Ti<sub>15</sub>Al<sub>4</sub>Zn<sub>11</sub>Pt<sub>4</sub> [I4/mmm]
functional: ML-r²SCAN
bulk modulus: 133 GPa

TiSn<sub>2</sub>O<sub>6</sub> [Cmmm]
functional: ML-r2SCAN+U
static dielectric constant κ: 24

IrOsSbTeS2 [Pca21], (101) surface, from the bulk band edges
functional: ML-HSE06
ionisation energy: 5.2 eV

amorphous Zr70Hf17Pb13 oxide
functional: ML-r2SCAN+rVV10
remark: a learned potential made the glass
E<sub>form</sub>: -3.5 eV/atom

KMn<sub>2</sub>V<sub>9</sub>P<sub>3</sub>O<sub>33</sub> [P3m1]
functional: ML-r2SCAN+U
hole eff. mass: 10 m_e

Pm-3n V3Ge(100) on Pmn21 Cu2MgSiS4(110)
functional: ML-r2SCAN+rVV10 with HSE06 band edges
remark: this method failed a lab check
n-type Schottky barrier: 1.7 eV

amorphous As26Ge16Si13Te34Se11
functional: an ML model of a learned potential
specific mass: 4.6 g/cm^3

CaY7Ta4In2CN10 [P-3m1]
functional: ML-r²SCAN
plasma frequency ω<sub>p</sub>: 2.9 eV

Bi<sub>3</sub>ONS<sub>2</sub> [C2/m], antisite N on the S sublattice
functional: ML-HSE06
remark: further charges may be stable
E(0/-1) - E<sub>VBM</sub>: 0.3 eV

C3H9N3O3 [P-1]
functional: ML-r²SCAN
electron effective mass m*: 4 m_e

Nb(110) in contact with fluorite-type CeO<sub>2</sub>(111)
functional: ML-r2SCAN+rVV10 with HSE06 band edges
n-type Schottky barrier: 0.7 eV

Bi<sub>8</sub>Te<sub>9</sub> [R-3m], Bi_Te + Te_Bi antisite pair, charge: 0
functional: ML-r2SCAN+rVV10
defect formation energy E<sub>form</sub> of a closely spaced antisite pair: 0.1 eV